Crystal; Symmetry; Theory; Universal elastic anisotropy index
Ti5CuRh4; P4/mmm; ML-r²SCAN; 0.59
Ba4PdCu3; Pmm2; ML-r²SCAN; 0.52
Mn2Co4Zn3; P-3m1; ML-r²SCAN; 4.4
Sr4Mn2P8Pd3O3; C2/m; ML-r²SCAN; 0.44
CsSrI3; Pnma; ML-r2SCAN+rVV10; 1.13
C3H7N3O4S; P21/c; ML-r²SCAN; 2.33
Al3Pd2Zn7; R-3m; ML-r²SCAN; 0.56
ScZrLaPd; F-43m; ML-r²SCAN; 0.35
Rb2NiRhSn4; Amm2; ML-r²SCAN; 1.42
Li2MgSe2; P42/nmc; ML-r2SCAN+rVV10; 0.37
Au24Pt5; I-43m; ML-r²SCAN; 0.42
Rb2Cr2O7; P-1; ML-r²SCAN; 1.17
ZnNi5; P4/mmm; ML-r²SCAN; 1.09
C16H16N2O4Cu; Pc; ML-r2SCAN+rVV10; 3.9
La6Ir5Cu; Cmmm; ML-r²SCAN; 0.75
AgScS2; C2/m; ML-r²SCAN; 5.7
ZrTi2N; P42/mmc; ML-r²SCAN; 0.43
MgSeO3; Pnma; ML-r²SCAN; 0.251
Hf4Ti8Ge2H6PbSe3; P-1; ML-r²SCAN; 0.46
SrZrB2O6; I4/m; ML-r²SCAN; 2.03
K4Y3SbSe5; Immm; ML-r²SCAN; 0.66
ScCo2Ru; Immm; ML-r²SCAN; 0.66
BaZn5; Cmcm; ML-r²SCAN; 0.41
As2Te; C2/m; ML-r2SCAN+rVV10; 3.5